Estimates, from a fitted model

For each compound: ML-estimated second-order elastic constant C44 [GPa]; ML-estimated formation enthalpy [eV per atom]; ML-estimated total thermal conductivity [W/(m K)]
intermetallic Pr0.96Ce0.04: 15 -0.06 8.4
intermetallic MoPdGd: 37 -0.38 14.3
RuSe1.3S0.7: 90 -0.60 10.6
Rb0.98Cs0.02SmO2: 33 -2.9 2.66
Ge3Bi2Mo3O15: 50 -1.8 2.91
trigonal NiGeWO6 (P-31c, no. 163): 80 -1.9 4.42
intermetallic Co0.84Pt0.16: 100 -0.06 72
barium bromide chloride: 14 -2.8 1.05
Hf(WS4)2: 15 -0.75 2.24
Eu3Fe2H3Cl7: 16 -1.7 1.44
Y3Co5O12: 100 -2.4 7.7
YbNi2B2Ge: 73 -0.56 18.5
KNaGdNbO5: 38 -2.9 1.76
BaMg0.79Nb0.21O3 (barium magnesium niobium oxide): 53 -2.8 1.91
hexagonal intermetallic Er0.94Lu0.06 (P63/mmc, no. 194): 28 -0.10 9.3
Cs4AlF7 (cesium aluminum fluoride): 12 -3.4 0.70
intermetallic Ni2.036Rh1.26Mg0.0563Sn0.6477: 90 -0.25 26.7
Hf0.84Y0.16O1.909 (hafnium yttrium oxide): 72 -3.8 2.24
B2LuNNi2: 71 -0.77 22.0
Hf0.9108Sn0.0092Se: 100 -1.3 3.86
cubic Yb2Ge2S7 (Fd-3m, no. 227): 27 -1.2 1.50
intermetallic ScTiV: 33 -0.03 13.2
lutetium hafnate: 100 -3.8 1.78
intermetallic CeAl6: 52 -0.31 28.6